Estimates for ideal, clean interfaces

At the estimated r2SCAN+rVV10 level, hexagonal WC (101̄1)/cubic Au (111) shows an ideal work of separation (W_sep) of 3.33 J m⁻². At the estimated r2SCAN+rVV10 level, Tl(0001) on Si-ended Mo5Si3(110) (W5Si3 structure) (remark: this method has passed no lab check, and failed one on pairs that react) shows a separation work of 1.2 J m⁻². At the estimated r2SCAN+rVV10 level, orthorhombic TcP₃ (100)/monoclinic MnPS₃ (001) shows an ideal work of separation (W_sep) of 0.33 J m⁻². At the estimated r2SCAN+rVV10 level, tetragonal Fe₂B (001)/trigonal Ti₂O (0001) shows an ideal work of separation (W_sep) of 5.77 J m⁻². At the estimated r2SCAN+rVV10 level, Immm Rb2PtS2(001) on Fm-3m ScN(100) shows an ideal work of separation (W_sep) of 0.31 J m⁻². At the estimated r2SCAN+rVV10 level, Im-3m Cs(111) on Cmce Ga(100) shows an ideal work of separation (W_sep) of 0.96 J m⁻². At the estimated r2SCAN+rVV10 level, cubic BaMoO₃ (111)/monoclinic Pt₃Si (111̄) shows an ideal work of separation (W_sep) of 3.78 J m⁻². At the estimated r2SCAN+rVV10 level, monoclinic MoTe₂ (001)/tetragonal RbAlF₄ (100) (remark: this method failed a lab check: work of separation) shows an ideal work of separation (W_sep) of 0.22 J m⁻². At the estimated r2SCAN+rVV10 level, cubic TmTl (110)/hexagonal LaCu₂ (0001) shows an ideal work of separation (W_sep) of 2.32 J m⁻². According to estimated r2SCAN+rVV10, cubic Cu (100)/hexagonal Na₃P (0001) (remark: this method failed a lab check: work of separation) has an ideal work of separation (W_sep) of 1.13 J m⁻². At the estimated r2SCAN+rVV10 level, tetragonal Ta₂B (001)/orthorhombic BaTiO₃ (100) (remark: this method failed a lab check: work of separation) shows an ideal work of separation (W_sep) of 3.32 J m⁻². According to estimated r2SCAN+rVV10, tetragonal AgGaS₂ (110)/rhombohedral KErS₂ (101̄1) has an ideal work of separation (W_sep) of 0.5 J m⁻². At the estimated r2SCAN+rVV10 level, CuZn (110)/rock salt-type KBr (001) (remark: this method failed a lab check: a work of adhesion's change between two substrates) shows a separation work of 0.36 J m⁻². At the estimated r2SCAN+rVV10 level, Os (0001)/zircon-type ScPO₄ (100) (remark: this method failed a lab check: a work of adhesion's change between two substrates) shows a separation work of 0.72 J m⁻². At the estimated r2SCAN+rVV10 level, hexagonal Nb₂GaC (0001)/cubic Na (110) shows an ideal work of separation (W_sep) of 1.49 J m⁻². At the estimated r2SCAN+rVV10 level, orthorhombic CaTiO₃ (010)/rhombohedral Bi₂Te₃ (0001) shows an ideal work of separation (W_sep) of 0.37 J m⁻².